Estimates for ideal, clean interfaces

ML-r²SCAN+rVV10 predicts that Im-3m Li(100) on Pmc21 ScAlN2(100) [wurtzite (11-20)] (remark: this method failed a lab check: work of separation) has a W_sep of 1.6 J m⁻². ML-r²SCAN+rVV10 gives cubic NbO(110) on orthorhombic Zr₂Se(110) a W_sep of 2.2 J m⁻². ML-r²SCAN+rVV10 predicts that tetragonal IrO₂(101) on orthorhombic PtGe(011) has a W_sep of 1.7 J m⁻². ML-r²SCAN+rVV10 gives cubic CoGa(111) on monoclinic MnPS₃(001) (remark: this method failed a lab check: work of separation) a W_sep of 1.4 J m⁻².